Surrogate-model predictions

ML-HSE predicts that a Si substitutional on Al neighboring a Si substitutional on O in theta-alumina (remark: shallow levels aren't counted) has a transition level above valence band (+3/+1) of 1.95 eV.

ML-predicted HSE gives an As substitutional on S neighboring a Na substitutional on Zn in cubic zinc sulfide a binding energy (positive if they attract) (As_S(+1) + Na_Zn(-1) → As_S–Na_Zn(0)) of 0.81 eV.

ML-estimated HSE gives Ga on N's site next to Mg on B's site in BN (F-43m) (remark: shallow levels aren't counted) a transition level above valence band (-1/-2) of 4.27 eV.

ML-predicted HSE predicts that a C substitutional on Sn neighboring a Mg substitutional on Sn in rutile tin dioxide (P4_2/mnm) has a binding energy (positive if they attract) (C_Sn(0) + Mg_Sn(-1) → C_Sn–Mg_Sn(-1)) of 1.13 eV.

surrogate HSE predicts that interstitial K next to interstitial Mn in rhombohedral LaAlO3 (R-3c) has a binding energy (positive if they attract) (K_i(+1) + Mn_i(+4) → K_i–Mn_i(+5)) of -0.44 eV.

estimated HSE gives a Li substitutional on Si neighboring a Nb substitutional on Si in beta-silicon nitride a binding energy (positive if they attract) (Fermi level at the conduction band's bottom) of -1.15 eV.

estimated HSE predicts that a La substitutional on Mo neighboring a Ti substitutional on Mo in 2H-molybdenum disulfide has a binding energy (positive if they attract) (La_Mo(0) + Ti_Mo(0) → La_Mo–Ti_Mo(0)) of 0.89 eV.

ML-predicted HSE gives interstitial Cu diffusion in fluorite-type calcium fluoride (neutral) a migration barrier of 1.17 eV.

ML-estimated r²SCAN predicts that interstitial B diffusion in α-quartz germanium dioxide (+3 charge state) has a migration barrier of 0.85 eV.

surrogate r²SCAN gives interstitial Ga diffusion in cuprite cuprous oxide (+1 charge state) a migration barrier of 0.52 eV.

estimated HSE gives Be on B's site next to Zn on B's site in cubic BAs (F-43m) a binding energy (positive if they attract) (Be_B(-1) + Zn_B(-1) → Be_B–Zn_B(-2)) of -0.47 eV.

ML-estimated HSE predicts that a La substitutional on Hf neighboring an interstitial F atom in monoclinic hafnium oxide has a binding energy (positive if they attract) (La_Hf(0) + F_i(+1) → La_Hf–F_i(+1)) of 1.68 eV.

estimated HSE gives O migration by the interstitial mechanism in GaAs (F-43m) (zinc-blende, charge 0) a migration barrier of 2.04 eV.

ML-predicted HSE gives F on P's site next to interstitial H in zinc-blende GaP (F-43m) a binding energy (positive if they attract) (between neutral defects) of 2.15 eV.

ML-predicted HSE gives B on Y's site next to Ca on Y's site in cubic Y2O3 (Ia-3) a binding energy (positive if they attract) (B_Y(-2) + Ca_Y(-1) → B_Y–Ca_Y(-3)) of -0.28 eV.

surrogate HSE predicts that an interstitial Cu atom neighboring a Si self-interstitial in Si (silicon) has a binding energy (positive if they attract) (Cu_i(0) + Si_i(-1) → Cu_i–Si_i(-1)) of 1.59 eV.